* WSe2 monolayer in contact with TaS2: ML-r2SCAN+rVV10 with HSE06 band edges (remark: this method failed a lab check) electron barrier height 1.94 eV
* InSe monolayer in contact with Ta2Se: ML-r2SCAN+rVV10 with HSE06 band edges (remark: this method failed a lab check) electron barrier height 0.06 eV
* HfSe2 monolayer in contact with V(100): ML-r2SCAN+rVV10 with HSE06 band edges (remark: this method failed a lab check) electron barrier height 0.40 eV
* PbI2 monolayer in contact with Re(10-10): ML-r2SCAN+rVV10 with HSE06 band edges (remark: this method failed a lab check) electron barrier height -0.14 eV